Estimates, from a fitted model

# ML-estimated fundamental gap [electron volts]; ML-estimated ΔH_f [eV atom⁻¹]
NaV1.5P0.5O5: 1.61, -2.52
Cs6Na3Gd3Be2Cl22: 5.89, -2.35
TmCdCsSe3 (Cmcm): 2.53, -1.54
Cd3K2I8: 3.15, -0.99
B0.1La0.9H2.9: 2.04, -0.59
Rb1.5Cs0.5CdBr4: 4.05, -1.69
Cd2MnSr2Si2S9: 2.88, -1.29
K0.97Na0.03H3Se2O6: 4.87, -1.13
Rb3P11Pd2O31: 2.68, -2.26
LaLiGeSe4: 2.19, -1.31
GeC: 2.58, 0.12
GeS0.04Se0.96: 1.20, -0.28
Br4I2PbRb2: 1.89, -1.22
DyPr6IO10: 4.37, -3.64
LaMg2N4V (Pmn2_1): 2.36, -1.21
GaSmO3: 4.94, -3.09